ML-r2SCAN meta-GGA predicts that spinel zinc rhodium oxide (T = 300 K) has an isotopically pure lattice thermal conductivity of 56 W/(m K).
ML-r2SCAN meta-GGA gives Cs2YF5 (Pnma) (at 300 K) an isotopically pure lattice thermal conductivity of 0.92 W/(m K).
ML-r2SCAN meta-GGA gives AlZnAgTe3 (Cm) a mean lattice thermal conductivity with one isotope of each element at 300 K by the Boltzmann equation in r2SCAN of 3.22 W/(m K).
ML-r2SCAN meta-GGA predicts that In3V4LaO16 (P31m) has a mean lattice thermal conductivity with one isotope of each element at 300 K by the Boltzmann equation in r2SCAN of 2.36 W/(m K).
ML-r2SCAN+U gives Sr12YMn3Bi2B12O39 (R3) (at 300 K) an isotopically pure lattice thermal conductivity of 1.12 W/(m K).
ML-r2SCAN meta-GGA predicts that MgBa2Ge2O7 (P-42_1m) has a mean lattice thermal conductivity with one isotope of each element at 300 K by the Boltzmann equation in r2SCAN of 2.76 W/(m K).
ML-r2SCAN+rVV10 predicts that Al2Te2Se (R-3m) (T = 300 K) has an isotopically pure lattice thermal conductivity of 4.5 W/(m K).
ML-r2SCAN+U gives Cs2NiSe2O8 (P-6m2) (T = 300 K) an isotopically pure lattice thermal conductivity of 1.16 W/(m K).
ML-r2SCAN meta-GGA predicts that ZnNiLa2S2Se2 (P3m1) (T = 300 K) has an isotopically pure lattice thermal conductivity of 2.06 W/(m K).
ML-r2SCAN meta-GGA gives BiLaO3 (P2_1/c) (T = 300 K) an isotopically pure lattice thermal conductivity of 1.97 W/(m K).
ML-r2SCAN meta-GGA predicts that SrPbHf2B4O12 (R-3c) has a mean lattice thermal conductivity with one isotope of each element at 300 K by the Boltzmann equation in r2SCAN of 1.90 W/(m K).
ML-r2SCAN+rVV10 gives GaHo3S6 (Cmc2_1) a mean lattice thermal conductivity with one isotope of each element at 300 K by the Boltzmann equation in r2SCAN of 3.6 W/(m K).
ML-r2SCAN+rVV10 predicts that zirconium sulfate (P2/m) has a mean lattice thermal conductivity with one isotope of each element at 300 K by the Boltzmann equation in r2SCAN of 1.36 W/(m K).
ML-r2SCAN meta-GGA predicts that aluminum metaborate (C2/c) (T = 300 K) has an isotopically pure lattice thermal conductivity of 13.8 W/(m K).
ML-r2SCAN+rVV10 predicts that HgLaCsS3 (Fmm2) (T = 300 K) has an isotopically pure lattice thermal conductivity of 0.84 W/(m K).
ML-r2SCAN+rVV10 predicts that C14H16BrNO4 (P2_1) has a mean lattice thermal conductivity with one isotope of each element at 300 K by the Boltzmann equation in r2SCAN of 1.21 W/(m K).